Calculated results with some random noise added

{"formula": "4H-SiC", "sg": "P63mc", "case": "Mg on Si's site next to P on Si's site", "xc": "approximate HSE06", "position of the 0/-1 level above the VBM [eV]": 1.19}
{"formula": "HfSiO4", "sg": "I41/amd", "case": "nearest-neighbour configuration of the La_Hf substitutional defect and substitutional F on the O site", "xc": "approximate HSE06", "remark": "the host may rearrange around F_O–La_Hf(-2)", "ε(0/-2) referenced to the valence band edge [eV]": 5.8}
{"formula": "α-quartz SiO2", "case": "C_O-H_i pair", "xc": "approximate HSE06", "thermodynamic charge transition level (+1/0) from the valence band [eV]": 1.81}
{"formula": "α-Al2O3", "sg": "R-3c", "case": "C-on-Al substitution next to Cl occupying one O site", "xc": "approximate HSE06", "remark": "C_Al–Cl_O can rearrange into a lower defect", "energy of the +2/+1 transition above the valence band top [eV]": 4.22}
{"formula": "polar orthorhombic HfO2", "case": "single Sr atom replacing Hf next to Sr occupying one Hf site", "xc": "approximate HSE06", "thermodynamic 0/-1 level above the valence band [eV]": 0.97}
{"formula": "β-Si3N4", "sg": "P63/m", "case": "first-neighbour pair formed by one C atom in place of a host N atom and the Mg-on-Si substitution", "xc": "approximate HSE06", "remark": "C_N–Mg_Si can rearrange into a lower defect", "thermodynamic -2/-3 level above the valence band [eV]": 3.56}
{"formula": "wurtzite AlN", "sg": "P63mc", "case": "Fe substituting for Al", "xc": "approximate HSE06", "+1/0 thermodynamic level (from VBM) [eV]": 0.54}
{"formula": "HfZrO4", "sg": "Pc", "case": "Si on Hf's site next to a vacancy of Hf, an ordered alloy", "xc": "approximate HSE06", "remark": "the host may rearrange around Si_Hf–v_Hf(0); the host may rearrange around Si_Hf–v_Hf(-1)", "thermodynamic 0/-1 level above the valence band [eV]": 2.15}